Estimates, from a fitted model

# ML-estimated bandgap [eV]; ML-estimated highest optical phonon frequency [cm⁻¹]
Fe2P0.25As0.75HO5 3.0 2024
orthorhombic Ag2Se3Si [Imm2] 1.8 460
Cs2Cd0.6Hg5.4S7 1.7 336
PrSiO 0.79 531
Bi1.23Sb0.77Te2S 0.30 199
ErHSeO5 4.9 1789
Cs1.95Rb0.05SnP2Se6 2.1 479
Ni0.6Co0.4MoO4 1.9 918
Yb0.1Ca0.9Cl2 5.0 265
MgZr2Br8Cl2 3.4 356
monoclinic Na2TeAu3 [P2_1/c] 1.1 190
CaLi2SnSe4 2.2 331
RbBa2Ta3O10 3.6 872
Rb7GdCr8O29 2.1 974
Mg0.95Cu0.05F2 6.6 552
Y4Ga0.9In0.1SbS9 2.1 397
Sr2Ru(SiO4)2 2.4 1041
Rb3Ce1.62Sb0.38Br9 2.9 189
CsGd2CaMo4O16 3.8 922
Cu0.03InAg0.97Se2 1.3 219
Ni(BF4)2 6.0 1160
Ag1.8Na0.2MoO4 3.1 875
Cd4GeSe6Co0.0047Cu0.0003 1.7 260
Ca0.92Cl2O4Sr0.08 3.7 937